According to ML-r2SCAN+rVV10 with HSE06 band edges, Ni on Ge's site in Ba2GaGeN (P21/m) (remark: further charges may be stable) has a transition level above valence band (0/-1) of 0.27 eV.

At the ML-DD-RSH-CAM level, a silver-on-strontium antisite defect in SrAgScTe₃ (#11) (remark: further charges may be stable) shows a transition level above valence band (0/-1) of 0.00 eV.

At the ML-r2SCAN with HSE06 band edges level, nitrogen substituting for oxygen in Mg₃Nb₂O₈ (#166) (remark: further charges may be stable) shows a transition level above valence band (0/-1) of 2.58 eV.

According to ML-DD-RSH-CAM, chromium substituting for germanium in wurtz-stannite Ag₂CdGeS₄ (remark: further charges may be stable) has a transition level above valence band (0/-1) of 1.13 eV.

According to ML-DFT-HSE06, boron substituting for carbon in C₁₅H₁₁ClO₂ (#2) (remark: further charges may be stable) has a transition level above valence band (0/-1) of 2.09 eV.

At the ML-r2SCAN with HSE06 band edges level, Re on W's site in K2WO4 (C2/m) (remark: further charges may be stable) shows a transition level above valence band (0/-1) of 5.38 eV.

At the ML-r2SCAN with HSE06 band edges level, potassium substituting for barium in Ba₂ZnSi₂O₇ (#15) (remark: further charges may be stable) shows a transition level above valence band (0/-1) of 1.35 eV.

At the ML-r2SCAN+rVV10 with HSE06 band edges level, an antimony-on-selenium antisite defect in CrSbSe₃ (#62) (remark: further charges may be stable) shows a transition level above valence band (0/-1) of 0.23 eV.

At the ML-r2SCAN with HSE06 band edges level, silicon substituting for nitrogen in Sc₂(CN₂)₃ (#167) (remark: further charges may be stable) shows a transition level above valence band (0/-1) of 3.02 eV.

At the ML-r2SCAN with HSE06 band edges level, carbon substituting for phosphorus in LaPO₄ (#141) (remark: further charges may be stable) shows a transition level above valence band (0/-1) of 2.09 eV.

At the ML-r2SCAN+rVV10 with HSE06 band edges level, Co on Cd's site in Cu2CdSiTe4 (I-42m) (remark: further charges may be stable) shows a transition level above valence band (0/-1) of 0.93 eV.

At the ML-r2SCAN with HSE06 band edges level, Fe on Ta's site in Mg2TaN3 (C2/m) (remark: further charges may be stable) shows a transition level above valence band (0/-1) of 0.61 eV.

At the ML-r2SCAN with HSE06 band edges level, a native dysprosium interstitial in NdDySe₃ (#62) (remark: further charges may be stable; 4f levels left out) shows a transition level above valence band (0/-1) of 1.53 eV.

At the ML-r2SCAN+rVV10 with HSE06 band edges level, boron substituting for carbon in C₆H₆LaNO₈S (#2) (remark: further charges may be stable) shows a transition level above valence band (0/-1) of 2.07 eV.

At the ML-r2SCAN+rVV10 with HSE06 band edges level, a native nitrogen interstitial in TbAl₂N₃ (#216) (remark: further charges may be stable; 4f levels left out) shows a transition level above valence band (0/-1) of 1.75 eV.

At the ML-r2SCAN with HSE06 band edges level, lithium substituting for calcium in CaMg(CO₃)₂ (#148) (remark: further charges may be stable) shows a transition level above valence band (0/-1) of 1.92 eV.

According to ML-r2SCAN with HSE06 band edges, antimony substituting for selenium in YSc₃Se₆ (#11) (remark: further charges may be stable) has a transition level above valence band (0/-1) of 0.51 eV.

At the ML-DFT-HSE06 level, zirconium substituting for terbium in TbTaO₄ (#15) (remark: further charges may be stable; 4f levels left out) shows a transition level above valence band (0/-1) of 5.43 eV.

At the ML-r2SCAN with HSE06 band edges level, C on P's site in Ba3(BO3)P (P63/mmc) (remark: further charges may be stable) shows a transition level above valence band (0/-1) of 1.42 eV.

At the ML-DFT-HSE06 level, a praseodymium-on-sodium antisite defect in Rb₄Na₂PrBCl₁₂ (#1) (remark: further charges may be stable; 4f levels left out) shows a transition level above valence band (0/-1) of 5.26 eV.

At the ML-DD-RSH-CAM level, lithium substituting for zinc in Sr₂ZnP₂ (#72) (remark: further charges may be stable) shows a transition level above valence band (0/-1) of 0.03 eV.

According to ML-DFT-HSE06, Sr vacancy in Sr3Cu2Zn2As4 (P-3m1) (remark: further charges may be stable) has a transition level above valence band (0/-1) of 0.01 eV.

At the ML-DFT-HSE06 level, germanium substituting for phosphorus in InAlP₂ (#115) (remark: further charges may be stable) shows a transition level above valence band (0/-1) of 0.64 eV.

According to ML-r2SCAN with HSE06 band edges, N vacancy in MgZr3ReBN8 (Cmmm) (remark: further charges may be stable) has a transition level above valence band (0/-1) of 1.36 eV.